formula, symmetry, functional, estimated electronic band gap [eV]
As1 Cu1 O2, C2, ML-HSE, 2.98
Hg1 Mg3 S4, P-43m, ML-DD-RSH-CAM with spin-orbit coupling, 3.79
C40H24Se2, Cm, ML-HSE, 2.86
dilithium peroxide, C2/m, ML-HSE, 4.83
K2Ga3FeAg2O8, P-3m1, ML-GW (G0W0@r2SCAN), 2.49
C24H31LiN4O16, P-1, ML-HSE, 3.51
Br5 Cs1 Ga1 Rb2, Pna21, ML-HSE, 3.36
La1 Mo1 O28 Si8 Zr6, P1, ML-HSE, 1.97
Ag3 B3 Pd6 Se20 Zn6, R3m, ML-GW (G0W0@HSE06), 0.84
Bi1 Fe2 Nb2 Sb1, Pm, ML-evGW0, 0.68
Be1 Hg1 Te6 Zn4, P-421m, ML-G0W0 with spin-orbit coupling, 2.00
Li2 Mn1 O4 Ti1, Imma, ML-HSE, 1.76
O25 Ru3 Ti8 V3, Cmmm, ML-GW (G0W0@HSE06), 0.70
Sr3AlSbO7, I4mm, ML-HSE, 3.14
Al2 S1 Sn1, I-42d, ML-HSE, 1.36
EuCo18In9Ga7HfO36, P3m1, ML-HSE, 0.62
SrH2Te2O8, C2/c, ML-HSE, 4.20
Ba2NbF8, P-1, ML-HSE, 2.57
Cu1 In4 Mg1 S8, R3m, ML-HSE, 0.00
Ag2 S2 Sn1 Te1, Cmc21, ML-HSE06+D3, 1.19
Bi3 S6 Sb1, Pmc21, ML-HSE, 1.71
O23F19Y3S2, C2, ML-HSE, 3.59
Sb2SiSe4, R-3m, ML-HSE, 0.25
Ru2ZrSi, Cmcm, ML-HSE, 0.00